KSe3Bi3 (Pmc21), temperature: 300 by ML-r2SCAN+rVV10 -> isotopically pure average lattice thermal conductivity at room temperature (r2SCAN, BTE) 0.7 W m⁻¹ K⁻¹
BaCu3SbO5 (C2/c), T = 300 K by ML-DFT-r2SCAN -> kL (no isotope scattering) 3.0 W m⁻¹ K⁻¹
Ge2SnO4 (P42/mbc), T = 300 K by ML-DFT-r2SCAN -> kL (no isotope scattering) 8 W m⁻¹ K⁻¹
Pb2YPaS6 (R3), T = 300 K by ML-r2SCAN+rVV10 -> kL (no isotope scattering) 1.3 W m⁻¹ K⁻¹